Estimated by a model fitted to DFT

a film of I4/mcm CuAl2 (211) on R-3m Ba3As2O8 (0001) was studied in ML-predicted r2SCAN+rVV10 (remark: this method failed a lab check: work of separation), where its work of interfacial separation equals 0.5 J m⁻².
Within ML-predicted r2SCAN+rVV10, a film of I-42d AgInSe2 (101) on Fm-3m LiI (110) is found to have a work of interfacial separation of 0.3 J m⁻².
Within ML-predicted r2SCAN+rVV10, a film of I4/mmm Y2BiO2 (103) on R-3m RbLaS2 (0001) (remark: this method failed a lab check: work of separation) is found to have a work of interfacial separation of 0.2 J m⁻².
a film of Fd-3m ScNi2 (111) on P63/mmc La (0001) was studied in ML-predicted r2SCAN+rVV10, where its work of interfacial separation equals 3.1 J m⁻².
Pm-3m Ti3AlC(110) on Pm-3m KMgH3(100) was studied in ML-predicted r2SCAN+rVV10 (remark: this method failed a lab check: work of separation), where its work of interfacial separation equals 1 J m⁻².
Fddd Sc2Te3(001) on I-42d SiO2(001) was studied in ML-predicted r2SCAN+rVV10, where its work of interfacial separation equals 1.1 J m⁻².
Within ML-predicted r2SCAN+rVV10, a film of P6/mmm YCu5 (0001) on R-3m LiPb (01-12) is found to have a work of interfacial separation of 1.8 J m⁻².
a film of Fm-3m LuS (100) on Pm-3m BaSnO3 (100) was studied in ML-predicted r2SCAN+rVV10 (remark: this method failed a lab check: work of separation), where its work of interfacial separation equals 3.1 J m⁻².